an ML model of the study of a defect (r²SCAN, against HSE06's band edges) predicts that interstitial H in LiAlCl4 (space group P21/c) (remark: further charges may be stable) has a formation energy of the defect with the Fermi level at mid-gap, under growth conditions that favour it of 2.19 eV. ML-r²SCAN+rVV10 with HSE06 band edges gives a barium vacancy in monoclinic Ba6SeS5 (space group C2/m) (in the growth limit that most favours this defect) (remark: further charges may be stable) a formation energy with the Fermi level at midgap of 1.54 eV.